Estimated by a model fitted to DFT

## cubic ScPtSb(110) on a β-Mg<sub>2</sub>Si(110) substrate
surrogate r²SCAN+rVV10 results
work of separation: 2.1 J m⁻²

## L12 ScRh<sub>3</sub>(100) on a trigonal La<sub>2</sub>O<sub>2</sub>S(01-11) substrate
surrogate r²SCAN+rVV10 results
remark: this method failed a lab check: work of separation
work of separation: 1.71 J m⁻²

## orthorhombic CoB(210) on a CsCl-type ThTe(110) substrate
surrogate r²SCAN+rVV10 results
work of separation: 2.9 J m⁻²

## W(110)/FeB-structured HfSi(111)
surrogate r²SCAN+rVV10 results
remark: this method has passed no lab check, and failed one on pairs that react
work of separation: 4.43 J m⁻²